Neural-network predictions for materials that may not exist (not simulated directly)

ML-HSE06 hybrid DFT run on amorphous 70.1SiO2-29.9Y2O3 (mol%) (remark: a learned potential made the glass) finished: predicted gap with tail states = 5.73 eV
ML-r2SCAN+rVV10 with HSE06 band edges run on monoclinic SnGe2S6 [C2/c], V_S, in the growth that favours it most (remark: further charges may be stable) finished: formation energy with Fermi level in mid gap = 0.76 eV
ML-r2SCAN meta-GGA run on tetragonal Sc5Dy12SiAs3S13 [I4/m], (001) face finished: surface energy = 0.70 J/m2
ML-r2SCAN and r2SCAN+rVV10 run on LiAlAg3B3Se2S6 [P1] finished: static permittivity = 8.7
ML-r2SCAN with HSE06 band edges run on Sr3WO6 [P21/c], Ca on Sr's site, in the growth that favours it most (remark: further charges may be stable) finished: formation energy with Fermi level in mid gap = 0.14 eV
ML-r2SCAN+rVV10 run on orthorhombic thorium niobium antimonide (ThNbSb2) [Pnma], (110) face finished: work function = 4.05 eV
ML-r2SCAN+rVV10 with HSE06 band edges run on fcc Pt (100) deposited on zinc-blende BeTe (100) (remark: this method failed a lab check) finished: electron barrier = 2.10 eV
ML-r2SCAN meta-GGA run on rhombohedral intermetallic Ba6SrAl2In6 [R3] finished: energy of formation = -0.46 eV/atom
ML-DFT (PBEsol) run on trigonal SrGeTeO6 [P312], (0001) face finished: ionization energy = 4.46 eV
ML-r2SCAN+rVV10 run on cubic ordered GaSb0.25As0.75 [P-43m] finished: mean linear thermal expansion at 300 K = 6.4 ppm/K
ML-r2SCAN with HSE06's shift run on amorphous 57.5Sc2O3-36.2HfO2-6.3ZrO2 (mol%) (remark: a learned potential made the glass; this method failed a lab check) finished: predicted Tauc gap = 5.39 eV
ML-r2SCAN meta-GGA run on tetragonal MgBiO2F [P4mm] (remark: without LO-TO splitting) finished: top optical phonon = 588 cm-1
ML-r2SCAN meta-GGA run on orthorhombic tantalum iridium germanide (TaIr4Ge) [Cmmm] finished: predicted band gap = 0.00 eV
ML-r2SCAN meta-GGA run on tetragonal La2SRh3P4 [P-4m2] finished: plasma frequency = 3.33 eV
ML-r2SCAN with HSE06's shift run on amorphous Ni71Ta29 oxide (remark: a learned potential made the glass; this method failed a lab check) finished: predicted Tauc gap = 4.39 eV
ML-r2SCAN meta-GGA run on orthorhombic tin copper oxide (Sn2CuO5) [Cmcm] finished: mean lattice thermal conductivity with one isotope of each element at 300 K by the Boltzmann equation in r2SCAN = 8.3 W/(m K)
ML-HSE06 hybrid DFT run on YCu3O3 [Pmmm] finished: predicted band gap = 1.95 eV
ML-r2SCAN+U run on rhombohedral ruthenium aluminum chromium oxide (RuAlCr2O6) [R3] (remark: without LO-TO splitting) finished: top optical phonon = 696 cm-1
ML-r2SCAN+D3 run on amorphous As36Si11Te33Se20 (remark: a learned potential made the glass) finished: formation energy = 0.00 eV/atom
ML-r2SCAN+rVV10 with HSE06 band edges run on L12 VRh3 (100) deposited on monoclinic HfSe3 (001) (remark: this method failed a lab check) finished: electron barrier = -0.03 eV
an ML model of a dielectric-dependent hybrid + SOC run on La0.5Y0.5ScO3/BiScO3 on CaZr0.25Hf0.75O3(001) (remark: this method failed a lab check) finished: hole barrier from the first layer into the second = -0.94 eV
ML-r2SCAN meta-GGA run on tetragonal ordered BaZn2Ga0.5Al1.5 [P-4m2] finished: energy of formation = -0.28 eV/atom
ML-HSE06 hybrid DFT run on monoclinic La9SbPtRh6 [Pm] finished: predicted band gap = 0.00 eV
ML-r2SCAN+rVV10 with HSE06 band edges run on Ir(001) on YF3(010) (β-YF3 structure) finished: electron barrier = 4.53 eV